compound & symmetry & functional & formation enthalpy [eV per atom] \\
\hline
Zr2TiGeO8 & P-1 & ML-r²SCAN+rVV10 & -3.21 \\